ML estimates for possibly hypothetical materials.

At the ML-r²SCAN+U level, AlZnIr2O6(001) (P21, no. 4) shows an IP of 5.09 eV.
According to ML-r²SCAN, Pt3N4(10-10) (P63/m, no. 176) has an IP of 5.12 eV.
At the ML-r²SCAN+rVV10 level, GeCO4(02-21) (P3121, no. 152) shows an IP of 8.03 eV.
At the ML-r²SCAN level, Ag2ZnI4(101) (I-42m, no. 121) shows an IP of 6.22 eV.
At the ML-r²SCAN+rVV10 level, Ag2AuAsS4(100) (I-4, no. 82) shows an IP of 5.59 eV.
According to ML-r²SCAN, LiSb(011) (P212121, no. 19) has an IP of 3.98 eV.
At the ML-r²SCAN level, Mg2VAs3(100) (Cmc21, no. 36) shows an IP of 5.12 eV.
At the ML-r²SCAN level, the (11-23) surface of Ca2BiHfO6 (R3) shows an IP of 4.94 eV.